Estimates, from a fitted model

# ML-estimated θ_D [kelvin]; ML-estimated volume per atom V₀ [Å³]; ML-estimated highest zone-center phonon frequency [cm⁻¹]; ML-estimated formation enthalpy per atom [eV/atom]; ML-estimated thermal conductivity [W/(m K)]
BiNi2 = 217 15.4 220 0.04 15
AgLuSb4 = 197 26 170 -0.35 11
NiCaP2S7 = 265 21 620 -0.77 2.2
LiN6 = 337 11.8 2300 0.29 3.0
Pd2HfSb = 194 17.4 160 -0.82 10
Te8Cu5 = 187 24 190 -0.10 11
CaV2P2 = 426 16.6 390 -0.98 6.3
YInAu4 = 176 19.2 180 -0.53 22
Zn2MnSr2P2S2 = 288 21 360 -1.23 1.9
OsMg3Gd = 268 22 300 -0.17 12
Rb2SbBr2Cl5 = 136 31 310 -1.45 0.60
Fe2.92S0.816O0.204Te2 = 213 19.8 420 -0.32 2.1
Ba4LiAlP4 = 255 28 430 -1.17 1.1
CuSn2Zr5 = 295 21 240 -0.54 8
Zn2ErSi2 = 363 17.5 380 -0.42 24
Ru5La2P4 = 359 17.1 390 -0.96 11